formula & space group & theory & electron density-of-states effective mass [m_e] \\
\hline
RuP2 & Pnma & ML-r2SCAN+rVV10 & 1.48 \\
triclinic Cs$_{10}$K$_{2}$Ag$_{3}$P$_{23}$ & P-1, No. 2 & ML-r2SCAN+rVV10 & 2.05 \\
C11H9NO2Cr & P-1 & ML-r2SCAN+rVV10 & 8.4 \\
monoclinic KCr$_{3}$Ag$_{2}$Se$_{6}$ & P2$_{1}$/m, No. 11 & ML-r²SCAN & 1.83 \\
t-LaNbO$_{4}$ & - & ML-r²SCAN & 7.7 \\
monoclinic LiRhI$_{4}$ & C2/m, No. 12 & ML-r2SCAN+rVV10 & 2.61 \\
triclinic Ac$_{10}$H$_{10}$Br$_{2}$HgP$_{6}$O$_{2}$ & P-1, No. 2 & ML-r2SCAN+rVV10 & 1.29 \\
monoclinic Ba$_{3}$Al$_{3}$N$_{5}$ & C2/c, No. 15 & ML-r²SCAN & 1.59 \\
monoclinic Cs$_{8}$SnMo$_{6}$O$_{24}$ & C2/m, No. 12 & ML-r²SCAN & 10.9 \\
monoclinic Na$_{3}$Ga$_{2}$Se$_{11}$ & C2/c, No. 15 & ML-r2SCAN+rVV10 & 2.7 \\
monoclinic SrLa$_{2}$PtSe$_{6}$ & P2$_{1}$/c, No. 14 & ML-r²SCAN & 1.77 \\
triclinic Mg$_{3}$Zn$_{5}$O$_{4}$(SbO$_{3}$)$_{4}$ & P1, No. 1 & ML-r2SCAN+U & 1.32 \\
Rb8LiU8Ga7Cl47 & Fddd & ML-r2SCAN+U+rVV10 & 8.9 \\
triclinic Ca$_{10}$Al$_{6}$Sn$_{13}$N$_{30}$ & P1, No. 1 & ML-r²SCAN & 0.27 \\
Ag2HgSiTe4 & I-4 & ML-r2SCAN+rVV10 & 0.070 \\
monoclinic Na$_{2}$HfCdTe$_{4}$ & P2/m, No. 10 & ML-r2SCAN+rVV10 & 0.86 \\
orthorhombic PaO$_{3}$Cl & Cmcm, No. 63 & ML-r2SCAN+rVV10 & 16.6 \\
cubic Rb$_{2}$TlFeF$_{6}$ & Fm-3m, No. 225 & ML-r2SCAN+U & 29 \\
monoclinic LuTaO$_{4}$ & P2/c, No. 13 & ML-r²SCAN & 3.4 \\
orthorhombic BiMn$_{3}$O$_{2}$(SeO$_{3}$)$_{2}$I & Pmmn, No. 59 & ML-r2SCAN+rVV10 & 2.08 \\
monoclinic NaEr(CO$_{3}$)$_{2}$ & C2/c, No. 15 & ML-r²SCAN & 1.89 \\
RbNa3SO5 & P21/c & ML-r²SCAN & 0.52 \\
triclinic Ge$_{7}$H$_{11}$BrNiN$_{2}$O & P-1, No. 2 & ML-r2SCAN+rVV10 & 2.32 \\
cubic LiGdPdSn & F-43m, No. 216 & ML-r²SCAN & 2.29 \\
rhombohedral B$_{2}$P$_{2}$O$_{7}$F$_{2}$ & R-3, No. 148 & ML-r²SCAN & 0.63 \\
monoclinic LaMnInSe$_{3}$ & P2$_{1}$/m, No. 11 & ML-r2SCAN+rVV10 & 2.41 \\
trigonal BaIrPbH & P3m1, No. 156 & ML-r2SCAN+rVV10 & 0.81 \\
RbK2GeF8 & P2/m & ML-r²SCAN & 14.7 \\
tetragonal Sr$_{2}$Mg$_{7}$N$_{6}$ & I4/mmm, No. 139 & ML-r²SCAN & 0.247 \\
Ra3Cu2H8 & R-3m & ML-r²SCAN & 1.55 \\
CaPb3Te4 & R-3m & ML-r²SCAN & 0.43 \\
triclinic C$_{10}$H$_{11}$ClO$_{2}$ & P-1, No. 2 & ML-r2SCAN+rVV10 & 6.7 \\